I-42d CdSiAs2(110) on Fm-3m NaI(100), fit 2 by ML-r2SCAN+rVV10 (remark: this method failed a lab check) -> ideal work of separation (W_sep) 0.17 J m-2
Bi3Ge3La6SbSc4Y [P4/nmm] by ML-r²SCAN -> plasma energy ħω_p 2.12 eV
CaEr2Te4(1 1 -3) surface [P2/m] by ML-r2SCAN+rVV10 -> surface energy σ 0.52 J m-2
glassy WFeB (atomic ratio W:Fe:B = 49:25:26) by ML-r²SCAN (remark: a learned potential made the glass) -> per-atom formation energy 0.13 eV/atom
AuLaRh2(0 0 1) surface [Pmmn] by ML-r2SCAN+rVV10 -> work function 3.50 eV
BaCuO8S2 [P-1] by ML-r²SCAN -> modulus of rigidity 28.4 GPa
orthorhombic BiInO3(110)/rhombohedral TlErS2(0001) interface by ML-r2SCAN+rVV10 (remark: this method failed a lab check) -> ideal work of separation (W_sep) 0.46 J m-2
Be(0001) on YF3(111) (β-YF3 structure) by ML-r2SCAN+rVV10 with HSE06 band edges -> n-type barrier height 4.09 eV
AcGa2GdO6 [Pnma], Ga–Ac antisite pair, charge: 0 by ML-r²SCAN -> energy cost of swapping two nearby atoms 4.73 eV
Mg2MnTe3 [Cc], interstitial Mg (Mg_i), in the growth that favours it most by ML-r2SCAN+rVV10 with HSE06 band edges (remark: further charges may be stable) -> E_form (EF at midgap) 1.64 eV
C2Sc3(0001) surface [P-3m1] by ML-RPBE -> H adsorption energy (RPBE) -0.97 eV
Ni4RhPt7 [P-1], (001) surface by ML-r²SCAN -> work function 5.22 eV
BaGeZn(0001) surface [P-6m2] by ML-r²SCAN -> work function 1.41 eV
AsMnNa(0 0 1) surface [P4/nmm] by ML-r²SCAN -> VBM depth below vacuum 2.31 eV
tetragonal TiAl3(001)/orthorhombic Sr3Sn2O7(100) interface by ML-r2SCAN+rVV10 with HSE06 band edges (remark: this method failed a lab check) -> n-type barrier height -0.18 eV
Ca3SSe2 [P-3m1] by ML-r2SCAN+rVV10 -> effective mass of electrons 0.41 m0